Machine-learning estimates for real and hypothetical materials (not simulated directly):

Calculations on amorphous germanium-silicon-tellurium (9 at.% Ge, 27 at.% Si and 64 at.% Te) with ML-r²SCAN+rVV10 (remark: a learned potential made the glass) yield a density of 4.52 g/cm³. Calculations on amorphous Al44Si33Hf23 oxide with ML-r²SCAN+rVV10 (remark: a learned potential made the glass) yield a density of 4.43 g/cm³. With ML-r²SCAN+rVV10, we obtain for amorphous Si₂₁.₈Zn₉.₄Al₆.₄O₆₂.₅ (remark: a learned potential made the glass) a density of 2.92 g/cm³. With ML-r²SCAN+rVV10, we obtain for amorphous Hf46Zr29Ti25 oxide (remark: a learned potential made the glass) a density of 7.03 g/cm³. With ML-r²SCAN+rVV10, we obtain for amorphous Si86N7Zr7 oxide (remark: a learned potential made the glass) a density of 2.46 g/cm³. Calculations on amorphous cobalt-hafnium-iron (78 at.% Co, 15 at.% Hf and 7 at.% Fe) with ML-DFT-r2SCAN (remark: a learned potential made the glass) yield a density of 10.28 g/cm³. With ML-DFT-r2SCAN, we obtain for amorphous iron-cobalt-tungsten-boron (44 at.% Fe, 22 at.% Co, 19 at.% W and 15 at.% B) (remark: a learned potential made the glass) a density of 10.74 g/cm³. With ML-r²SCAN+rVV10, we obtain for amorphous tungsten-yttrium-antimony (30 at.% W, 26 at.% Y and 44 at.% Sb) (remark: a learned potential made the glass) a density of 8.64 g/cm³. Calculations on amorphous Ta₂₅.₈La₃.₉O₇₀.₃ with ML-r²SCAN+rVV10 (remark: a learned potential made the glass) yield a density of 7.44 g/cm³. Calculations on amorphous Ta₁₃Nb₉.₅Ti₃.₈Zr₃.₃O₇₀.₄ with ML-r²SCAN+rVV10 (remark: a learned potential made the glass) yield a density of 5.86 g/cm³. Calculations on amorphous Sn76Bi24 oxide with ML-r²SCAN+rVV10 (remark: a learned potential made the glass) yield a density of 7.02 g/cm³. Calculations on amorphous Si₃₂.₈B₄.₇Lu₂O₃₀.₃N₃₀.₃ with ML-r²SCAN+rVV10 (remark: a learned potential made the glass) yield a density of 2.95 g/cm³.